Estimates, from a fitted model

Each compound, then its ML-estimated band gap [eV]
Pr$_{0.75}$La$_{4.25}$As$_2$S$_9$Cl$_3$ 2.70
HLa2AsO6 4.98
Gd$_2$CCl$_{1.7}$I$_{0.3}$ 0.41
Cd$_2$SiS$_2$Se$_2$ 2.65
NiCN$_{1.9}$O$_{0.1}$ 2.34
SnBaAsP 0.95
Ba4Ge3Se0.6S8.4Cl2 2.76
AlCdCsO$_3$ 3.85
Sn$_{0.9}$B$_{0.1}$O$_2$ 3.89
tetragonal Hg$_2$Rb$_5$Cl$_4$Br$_5$ [#140] 3.54
In0.5Co0.5OsO4 [P2/c] 0.47
AgNdBaTe$_3$ 1.47
Mg$_3$Te$_2$Au 1.33
Zr$_{0.1}$Hf$_{0.9}$O$_2$ 5.53
orthorhombic Sc$_2$MgO$_4$ [#62] 5.89
CdSr$_2$S$_3$ 3.12
Y3InS6 2.25
Al$_{0.08}$Ga$_{1.92}$O$_3$ 5.04
Yb0.8Ga0.2Te2Si 0.76
Ba4Sb3Se8I 1.46
Cu2Mg0.2Cd0.8SiS4 2.65
Na2In2GeS5.7Se0.3 3.08
NiNaPO$_4$ 4.58
MnCu$_2$O$_4$Si 2.74